Surrogate-model predictions

ML-HSE06 predicts that interstitial Mn complexed with a Si interstitial in silicon (remark: shallow levels aren't counted) has a (0/−1) CTL above the VBM of 1.13 eV.
ML-HSE06 predicts that Cd incorporated on the Si sublattice complexed with interstitial Be in 4H-silicon carbide (P63mc) (remark: shallow levels aren't counted) has a (+1/0) CTL above the VBM of 0.26 eV.
ML-predicted HSE06 gives Al incorporated on the Ga sublattice complexed with interstitial N in monoclinic gallium oxide (remark: shallow levels aren't counted) a (0/−1) CTL above the VBM of 2.82 eV.
estimated HSE06 gives Li on Hf's site next to N on O's site in monoclinic HfO2 (P21/c) (remark: shallow levels aren't counted) a (+2/+1) CTL above the VBM of 1.69 eV.
ML-HSE06 gives a Ga antisite on the Sb site complexed with Mg incorporated on the Ga sublattice in gallium antimonide (remark: shallow levels aren't counted) a (0/−1) CTL above the VBM of 0.03 eV.
ML-HSE06 predicts that F incorporated on the O sublattice complexed with Si incorporated on the O sublattice in wurtzite beryllium oxide (P63mc) (remark: shallow levels aren't counted) has a (−1/−3) CTL above the VBM of 8.6 eV.
ML-estimated HSE06 gives Lu incorporated on the Si sublattice complexed with Zr incorporated on the Si sublattice in quartz (silica) (P3221) (remark: shallow levels aren't counted) a (0/−1) CTL above the VBM of 2.39 eV.
ML-predicted HSE06 gives Re incorporated on the W sublattice complexed with a Se antisite on the W site in 2H-tungsten diselenide (P63/mmc) (remark: shallow levels aren't counted) a (+1/0) CTL above the VBM of 0.53 eV.
surrogate HSE06 predicts that Mo incorporated on the Ga sublattice complexed with interstitial H in gallium phosphide (remark: shallow levels aren't counted) has a (+1/0) CTL above the VBM of 0.95 eV.
ML-predicted HSE06 gives Re incorporated on the Ga sublattice complexed with Si incorporated on the Ga sublattice in CuAu-I ordered In0.5Ga0.5As (ordered alloy phase) (remark: shallow levels aren't counted) a (+2/+1) CTL above the VBM of 0.17 eV.
ML-HSE06 predicts that W incorporated on the Al sublattice complexed with interstitial vanadium in aluminum nitride (remark: shallow levels aren't counted) has a (+6/+5) CTL above the VBM of 0.59 eV.
ML-HSE06 predicts that the B vacancy complexed with interstitial Co in hexagonal boron nitride (remark: shallow levels aren't counted) has a (0/−1) CTL above the VBM of 2.91 eV.